This document contains no calculations or measurements, only machine-learned estimates of what each named method would give. Some random noise has been added.

In the case of Sb on a host lattice site paired with Te occupying one Si site at nearest-neighbour distance in Si (remark: all defects neutral), the defect-defect binding energy from ML-predicted HSE06 is about -0.2 eV.
The relaxed work of adhesion for the Ni(001)/ZrO2(101) (tetragonal zirconia structure) interface after the addition of Mg impurities at 1.3e15 cm⁻² (remark: not checked against measurements), according to ML-predicted r2SCAN, is about 0.7 J/m².
The entry for the Cu(111)/orthorhombic perovskite-type LaScO3(100) interface with an amount of Si equivalent to 0.58 ML (remark: not checked against measurements) records the ML-predicted r2SCAN relaxed separation work as 1.2 J/m2.
In the ML-predicted HSE06 description of a pair of adjacent defects in bixbyite Sc2O3 comprising Cu on the Sc sublattice and an extra Zn atom between lattice sites, the defect-pair binding energy (all species neutral, positive for attraction) is about 6.42 eV.
Modelling SiGe containing one F atom in place of a host Si atom and a single S atom replacing Ge as nearest neighbours with ML-predicted HSE06, one finds that the neutral-state binding energy is 2.3 eV.
The entry for Ag(111) deposited over 5.2 atoms/nm² of C on α-MoB-type WB(112) (remark: this method has passed no lab check, and failed one on pairs that react) records the ML-predicted r2SCAN+rVV10 relaxed interfacial work of separation as 2.16 J/m².
In ML-predicted HSE06, the binding energy (neutral pair relative to its separate neutral parts, positive if bound) associated with a pair of adjacent defects in α-quartz SiO2 comprising Pd at a site normally held by Si and a single Te atom replacing O is 4.2 eV.
Note that the ML-predicted HSE06 binding energy for Re occupying one Sc site adjacent to the Ta-on-Sc substitution in Sc2O3 (remark: all defects neutral) is about 0.40 eV.
The ML-predicted HSE06 functional places the association energy (energy released on pairing, with all species neutral) for monolayer MoTe2 with the Si_Mo substitutional defect sitting right next to a single Zn adatom at 2.5 eV.
Property: binding energy (separated minus paired, all defects neutral); system: monolayer MoS2 with an extra H atom on the monolayer sitting right next to a single Al atom replacing Mo; ML-predicted HSE06 value: about 2.27 eV.
The ML-predicted HSE06 result for the pair binding energy of N substituting for Ge and one Sc atom in place of a host Si atom in adjacent positions in the SiGe, ordered as zinc blende (the real alloy is random) lattice (remark: all defects neutral) is 2.5 eV.
This section concerns a vacancy with one Si and one Ga on neighbouring lattice sites in germanium, whose total association energy (energy released when the vacancy and all dopants come together, all species neutral) in ML-predicted HSE06 is 0.4 eV.
Based on ML-predicted HSE06, the complex binding energy (sum of the two neutral formation energies minus that of the neutral pair) for SiGe containing an interstitial Na atom and B on the Ge sublattice as nearest neighbours is estimated at 1.05 eV.
This section concerns Br occupying one Se site and substitutional Re on the W site in adjacent positions in the bulk 2H-WSe2 lattice (remark: all defects neutral), whose binding energy in ML-predicted HSE06 is 1.17 eV.
Modelling an extra Ta atom between lattice sites added to a single Zn3V defect in Ge with ML-predicted HSE06, one finds that the sequential binding energy (energy with which the preformed neutral cluster holds one further neutral interstitial) is 2.3 eV.
